crystal & symmetry & theory & result \\
\hline
BaLa2O4 & Pnma & ML-r2SCAN, quasi-harmonic to first order & r2SCAN-calculated average linear thermal expansivity at room temperature 12.4 ppm/K \\
CuRh2O6 & Pmn21 & ML-r2SCAN, quasi-harmonic to first order & r2SCAN-calculated average linear thermal expansivity at room temperature 6.7 ppm/K \\
Ni$_{12}$GaTi$_3$Ta$_5$Hf$_{10}$ & R$\bar{3}$, no. 148 & ML-r2SCAN, quasi-harmonic to first order & r2SCAN-calculated average linear thermal expansivity at room temperature 7.9 ppm/K \\
Na$_2$SnP$_2$O$_8$ & P$\bar{3}$, no. 147 & ML-DFT (r2SCAN) & average linear thermal expansivity at room temperature 13.2 ppm/K \\
molybdenum(V) sulfide (Mo$_2$S$_5$) & P1, no. 1 & ML-r2SCAN+rVV10, quasi-harmonic to first order & r2SCAN-calculated average linear thermal expansivity at room temperature 8.5 ppm/K \\
Pt$_5$MgP & P4/mmm, no. 123 & ML-r2SCAN, quasi-harmonic to first order & r2SCAN-calculated average linear thermal expansivity at room temperature 9.4 ppm/K \\
Sn$_3$AgCa & Cm, no. 8 & ML-r2SCAN, quasi-harmonic to first order & r2SCAN-calculated average linear thermal expansivity at room temperature 19.1 ppm/K \\
Ru3Si & Pm-3m & ML-DFT (r2SCAN) & average linear thermal expansivity at room temperature 9.1 ppm/K \\
CrVLaSb & F$\bar{4}$3m, no. 216 & ML-r2SCAN, quasi-harmonic to first order & r2SCAN-calculated average linear thermal expansivity at room temperature 15.6 ppm/K \\
SnGaNi & F$\bar{4}$3m, no. 216 & ML-r2SCAN, quasi-harmonic to first order & r2SCAN-calculated average linear thermal expansivity at room temperature 14.4 ppm/K \\
Th3P4-type La$_3$S$_4$ & - & ML-r2SCAN+rVV10 & average linear thermal expansivity at room temperature 15.8 ppm/K \\
BiPSe$_3$ & R3c, no. 161 & ML-DFT (r2SCAN) & average linear thermal expansivity at room temperature 17.4 ppm/K \\
Y$_{21}$PrTbB$_6$ & Fm$\bar{3}$m, no. 225 & ML-DFT (r2SCAN) & average linear thermal expansivity at room temperature 8.9 ppm/K \\
V$_2$Hg$_3$O$_8$ & Cmce, no. 64 & ML-r2SCAN, quasi-harmonic to first order & r2SCAN-calculated average linear thermal expansivity at room temperature 8.5 ppm/K \\
bismuth indate (BiInO$_3$) & P2$_1$/c, no. 14 & ML-r2SCAN, quasi-harmonic to first order & r2SCAN-calculated average linear thermal expansivity at room temperature 7.9 ppm/K \\
CdSb$_2$O$_6$ & P312, no. 149 & ML-r2SCAN, quasi-harmonic to first order & r2SCAN-calculated average linear thermal expansivity at room temperature 6.1 ppm/K \\
MgZn7Te8 & P-1 & ML-r2SCAN+rVV10 & average linear thermal expansivity at room temperature 7.9 ppm/K \\
RhFe$_2$ & Cmcm, no. 63 & ML-r2SCAN, quasi-harmonic to first order & r2SCAN-calculated average linear thermal expansivity at room temperature 9.3 ppm/K \\
Pd$_8$Ni$_{21}$Ga$_3$Zn$_4$Al$_{28}$ & P4/mmm, no. 123 & ML-DFT (r2SCAN) & average linear thermal expansivity at room temperature 12.7 ppm/K \\
InNaRb$_2$Sb$_2$ & Cmce, no. 64 & ML-r2SCAN+rVV10, quasi-harmonic to first order & r2SCAN-calculated average linear thermal expansivity at room temperature 23.3 ppm/K \\
Ti$_3$Zr$_{11}$LuN$_{18}$ & C2/m, no. 12 & ML-r2SCAN, quasi-harmonic to first order & r2SCAN-calculated average linear thermal expansivity at room temperature 7.3 ppm/K \\
Ac$_2$Si$_3$Se$_{12}$S$_3$ & Cm, no. 8 & ML-r2SCAN+rVV10, quasi-harmonic to first order & r2SCAN-calculated average linear thermal expansivity at room temperature 13.5 ppm/K \\
Fe$_5$Cr$_3$ & P$\bar{4}$m2, no. 115 & ML-r2SCAN, quasi-harmonic to first order & r2SCAN-calculated average linear thermal expansivity at room temperature 11.4 ppm/K \\
BaK$_2$S$_{12}$O$_{12}$ & P2/c, no. 13 & ML-r2SCAN, quasi-harmonic to first order & r2SCAN-calculated average linear thermal expansivity at room temperature 29.5 ppm/K \\